At the ML-r2SCAN level, bismuth in tungsten at 850 K shows a segregation free energy at grain boundaries (ΔF_seg) of -2.30 eV.
At the ML-r2SCAN level, silicon in palladium at 600 K shows a segregation free energy at grain boundaries (ΔF_seg) of -0.94 eV.